A machine-learned model estimated all of the following values to approximate the stated functional; they are not calculations or measurements. Some random noise has been added.

Note that the estimated HSE06 binding energy (energy released when two neutral defects form a neutral pair) for substitutional Sn on the W site adjacent to an added vanadium atom on top of the layer in monolayer WSe2 is 3.22 eV.
Q: What is the estimated r2SCAN energy of segregation (dopant at the optimal interface site minus dopant in the semiconductor) for Sc2Pt on Si(110) with an interstitial Nb atom at the interface (remark: an idealized interface)? A: about -1.84 eV.
Q: What is the estimated HSE06 defect binding energy (pair and separate parts all uncharged, positive means bound) for a complex of Na at an interstitial site and a single Be atom replacing Ge at nearest-neighbour separation in germanium? A: 1.20 eV.
If estimated r2SCAN is used for the Bi(0001)-on-ThO2(111) (fluorite structure) interface carrying 11.5 atoms/nm² of B (remark: not checked against measurements), the resulting relaxed adhesion energy (work per area to split the interface, minimized over which surface keeps the impurity) is 0.6 J/m².
Within estimated r2SCAN+rVV10, the impurity-modified work of separation for the Ta(110)/wurtzite-type GaN(10-10) junction incorporating F at an areal density of 3.0 nm^-2 (remark: this method failed its lab check) comes to 2.3 J/m².
The estimated HSE06 prediction for the binding energy (separated minus paired, all defects neutral) of interstitial N next to an interstitial H atom in zinc-blende BAs is 3.2 eV.
The estimated r2SCAN value of the interfacial dopant segregation energy for substitutional Be at the buried interface of NbAu2-covered Si(001) (remark: an idealized interface) is -1.44 eV.
For Zn on a host lattice site at the interface of Si(001) with an overlayer of La5Si3 (remark: an idealized interface), we find the estimated r2SCAN interfacial dopant segregation energy to be -1.8 eV.
In estimated r2SCAN, the relaxed separation work (lower of the values for leaving the impurity on the film or on the substrate) associated with Rh(001) bonded to PdCoO2(01-12) (delafossite structure) with 2.3 atoms of O per square nanometre in between (remark: not checked against measurements) is 2.1 J/m².
For Y3Si5 on Ge(001) with substitutional Sn on the Ge site at the interface (remark: an idealized interface), the estimated r2SCAN segregation energy per atom (most stable interface position minus a position inside the semiconductor) is about -0.4 eV.
Property: incremental interstitial binding energy; system: the defect in germanium made by adding one Ti atom in an interstitial position to a vacancy with four P on neighbouring lattice sites (remark: all defects neutral); estimated HSE06 value: about 3.2 eV.
